Approximate values from a learned model for known or invented materials (not calculations):

## Lu₂Mg₂BeSe₄S₃ (Pm)
ML-DFT-r2SCAN results
elastic shear modulus: 26 GPa